AlCrGe (F222, orthorhombic), Cr_Ge–Ge_Cr double antisite, charge: 0
functional: ML-r²SCAN
energy to exchange two nearby atoms: 1.68 eV

HgTe3Zr (Fddd, orthorhombic)
functional: ML-r2SCAN+rVV10
formation energy: -0.63 eV/atom

Ba5(VO4)3F (P63/m), Ba migration by the interstitial mechanism, charge: 2, path: the easiest
functional: ML-HSE06 on a learned potential's paths
migration barrier: 0.62 eV

Ta2O5–Ga2O3–Bi2O3 glass (42 mol% Ta2O5, 31 mol% Ga2O3, 27 mol% Bi2O3)
functional: ML-r²SCAN
remark: a learned potential made the glass
static dielectric constant: 18.6

SrHf0.5Ti0.5O3/AgTa0.25Sb0.75O3 interface grown on Ba0.5Pb0.5ZrO3(001)
functional: an ML model of a dielectric-dependent hybrid with spin–orbit coupling
remark: this method failed a lab check
electron barrier from the first layer into the second: -2.11 eV

Mg4PdCu3 (P4/mmm), Cu and Pd on each other's sites, charge: 0
functional: ML-r²SCAN
energy to exchange two nearby atoms: 0.03 eV

BiC4Cu2Hf6Hg (P21/m, monoclinic)
functional: ML-r²SCAN
predicted band gap: 0.00 eV

Ca5Ge5N12Y2 (P21, monoclinic)
functional: ML-r²SCAN
formation energy: -0.95 eV/atom